The numbers that follow are not calculations or measurements: all are machine-learned estimates of what the specified method would give. Some random noise has been added.

The ML-r2SCAN number for the solute segregation energy (energy with the dopant at its preferred interface site less that with it in the semiconductor) of Zn at an interstitial site sitting between the La (fcc) film and the Si(111) surface (remark: an idealized interface) is about -2.4 eV.
For the relaxed interfacial work of separation for the Na(110)/B-ended rhombohedral MoB2-type MoB2(0001) junction incorporating N at a coverage of 1/2 ML (remark: this method has passed no lab check, and failed one on pairs that react), the ML-r2SCAN+rVV10 value is about 2.22 J/m2.
At the ML-r2SCAN level, the segregation energy per atom (most stable interface position minus a position inside the semiconductor) for an interstitial Pd atom at the interface of Cr on Si(001) (remark: an idealized interface) is -2.06 eV.
The value we adopt for the ML-r2SCAN impurity-modified work of separation of Rh(111)/OsO2(101) (rutile structure) with 8.2e14 atoms/cm² of Cl between film and substrate (remark: not checked against measurements) is 0.80 J/m².
